Approximate values from a learned model for real and hypothetical materials.

| Crystal | Space group | Theory | Remark | Highest zone-center phonon [cm-1] |
|---|---|---|---|---|
| Fe$_2$C$_2$N$_3$H$_3$Pt$_5$ | C2/c | ML-r²SCAN | without LO-TO splitting | 2365 |
| U$_3$MnK$_2$O$_{11}$ | R$\bar{3}$c | ML-r²SCAN+U | without LO-TO splitting | 798 |
| Tl$_2$TiZrSrS$_6$ | I$\bar{4}$2m | ML-r²SCAN | without LO-TO splitting | 419 |
| PbSnC$_2$O$_6$ | Immm | ML-r²SCAN | without LO-TO splitting | 1483 |
| RhNiIO$_6$ | P$\bar{3}$1c | ML-r²SCANh | without LO-TO splitting | 701 |
| SrBi$_2$O$_6$Te | R3 | ML-r²SCAN | without LO-TO splitting | 678 |
| CsAsSe$_2$ | Pbca | ML-r²SCAN+rVV10 | without LO-TO splitting | 285 |
| CaAs$_2$O$_6$ | P4$_2$/mnm | ML-r²SCAN | without LO-TO splitting | 837 |
| VRu8Pt | Cmmm | ML-r²SCAN | without LO-TO splitting | 262 |
| AlMg$_{14}$InO$_{16}$ | P4/mmm | ML-r²SCAN | without LO-TO splitting | 707 |
| FrRb3Ba4Fe2Nb6O24 | R3m | ML-PBEsol+U | without LO-TO splitting | 826 |
| CsTbMgGe2Se5 | P-6m2 | ML-r²SCAN+rVV10 | without LO-TO splitting | 273 |